At the ML-r2SCAN meta-GGA level, AgGa2Al9 in P4/mmm shows a shear modulus G of 29.3 GPa.

At the ML-r2SCAN meta-GGA level, Y3Zr2PbSn2 in Cmcm shows a shear modulus G of 45.6 GPa.

According to ML-DFT (PBEsol), Y6Ti2Pt4O21 in P6_3/mmc has a shear modulus G of 83 GPa.

According to ML-r2SCAN meta-GGA, Gd7ZrSc7GaO8 in I4/mmm has a shear modulus G of 61 GPa.

According to ML-r2SCAN meta-GGA, Ba16In8Sb8Te35S5 in Pnma has a shear modulus G of 14.9 GPa.

At the ML-r2SCAN meta-GGA level, Zr2PbSi3 in Pmmn shows a shear modulus G of 63 GPa.

According to ML-r2SCAN+rVV10, La9Sb3Mo4Se19 in Pc has a shear modulus G of 37.6 GPa.

According to ML-r2SCAN meta-GGA, Yb6Co2In in Immm has a shear modulus G of 23.0 GPa.

According to ML-r2SCAN+rVV10, LaGa3Bi4O12 in P1 has a shear modulus G of 55 GPa.

At the ML-r2SCAN+U level, MgGa2Cr3O8 in Cm shows a shear modulus G of 84 GPa.

At the ML-r2SCAN meta-GGA level, Sr2Sc2Ge2O in P-3 shows a shear modulus G of 43.4 GPa.

At the ML-r2SCAN meta-GGA level, SrSb2Te4 in R-3m shows a shear modulus G of 14.5 GPa.